Machine-learning estimates, not calculations

According to ML-estimated r²SCAN+rVV10, cubic ScSe (100) grown on fcc Pt (100) has a W$_{sep}$ of 3.6 J m-2. At the ML-estimated r²SCAN+rVV10 level, marcasite-type NiSb$_{2}$ (010) grown on tetragonal BaTiO$_{3}$ (100) (remark: this method failed a lab check: work of separation) shows a W$_{sep}$ of 0.7 J m-2. At the ML-estimated r²SCAN+rVV10 level, orthorhombic Mo$_{2}$C (010) grown on cubic NiAl (110) shows a W$_{sep}$ of 3.8 J m-2. At the ML-estimated r²SCAN+rVV10 level, η′-Cu$_{6}$Sn$_{5}$ (100) grown on X$_{1}$-La$_{2}$SiO$_{5}$ (10$\bar{1}$) (remark: this method failed a lab check: work of separation) shows a W$_{sep}$ of 0.8 J m-2. According to ML-estimated r²SCAN+rVV10, P63/mmc Ti3SiC2(10-12) on Fm-3m Rh(100) has a W$_{sep}$ of 4.3 J m-2. According to ML-estimated r²SCAN+rVV10, hexagonal ScTe (10$\bar{1}$3) grown on orthorhombic IrSi (010) has a W$_{sep}$ of 2.7 J m-2. According to ML-estimated r²SCAN+rVV10, tetragonal Pd$_{4}$S (100) grown on chalcopyrite MgGeP$_{2}$ (100) (remark: this method failed a lab check: work of separation) has a W$_{sep}$ of 2.7 J m-2. At the ML-estimated r²SCAN+rVV10 level, cementite-type Cr$_{3}$C (010) grown on L21 Co$_{2}$FeAl (110) shows a W$_{sep}$ of 5.2 J m-2.